a-SiO2/a-HfO2 heterostructure with a ternary oxide interlayer of 50 cation% La and 50 cation% W
functional: ML-DFT-r2SCAN
remark: a learned potential made the glass; this method failed a lab check; the HfO2 is largely crystalline
threshold voltage shift: -0.418 V

a-SiO2/a-HfO2 heterostructure with a ternary oxide interlayer of 75 cation% Ti and 25 cation% Tc
functional: ML-DFT-r2SCAN
remark: a learned potential made the glass; this method failed a lab check; the HfO2 is largely crystalline
threshold voltage shift: -0.243 V

a-SiO2/a-HfO2 heterostructure with a ternary oxide interlayer of 75 cation% V and 25 cation% In
functional: ML-DFT-r2SCAN
remark: a learned potential made the glass; this method failed a lab check; the HfO2 is largely crystalline
threshold voltage shift: -0.179 V

a-SiO2/a-HfO2 heterostructure with a ternary oxide interlayer of 75 cation% V and 25 cation% Rb
functional: ML-DFT-r2SCAN
remark: a learned potential made the glass; this method failed a lab check; the HfO2 is largely crystalline
threshold voltage shift: -0.885 V

amorphous SiO2/HfO2 with an oxide layer of 75% Ge and 25% Ga
functional: ML-DFT-r2SCAN
remark: a learned potential made the glass; this method failed a lab check; the HfO2 is largely crystalline
threshold voltage shift: -0.006 V

stack with a mixed oxide of boron (50%) and lanthanum (50%) between amorphous SiO2 and amorphous HfO2 at a coverage of 10.9×10¹⁴ cations/cm²
functional: ML-DFT-r2SCAN
remark: a learned potential made the glass; this method failed a lab check; the HfO2 is largely crystalline
threshold voltage shift: -0.466 V

a-SiO2/a-HfO2 heterostructure with a ternary oxide interlayer of 75 cation% Nb and 25 cation% P
functional: ML-DFT-r2SCAN
remark: a learned potential made the glass; this method failed a lab check; the HfO2 is largely crystalline
threshold voltage shift: -0.325 V

a-SiO2/a-HfO2 (Np oxide layer, 3.6×10¹⁴ cations cm⁻²)
functional: ML-DFT-r2SCAN
remark: a learned potential made the glass; this method failed a lab check; the HfO2 is largely crystalline
threshold voltage shift: -0.292 V

amorphous SiO2/HfO2 with an oxide layer of 50% Lu and 50% W
functional: ML-DFT-r2SCAN
remark: a learned potential made the glass; this method failed a lab check; the HfO2 is largely crystalline
threshold voltage shift: -0.099 V

a-SiO2/a-HfO2 heterostructure with a ternary oxide interlayer of 75 cation% Be and 25 cation% V
functional: ML-DFT-r2SCAN
remark: a learned potential made the glass; this method failed a lab check; the HfO2 is largely crystalline
threshold voltage shift: 0.089 V

a-SiO2/a-HfO2 heterostructure with a ternary oxide interlayer of 50 cation% Ce and 50 cation% Pr
functional: ML-DFT-r2SCAN
remark: a learned potential made the glass; this method failed a lab check; the HfO2 is largely crystalline
threshold voltage shift: -0.527 V

a-SiO2/a-HfO2 interface with TaO_x interlayer
functional: ML-DFT-r2SCAN
remark: a learned potential made the glass; this method failed a lab check; the HfO2 is largely crystalline
threshold voltage shift: -0.220 V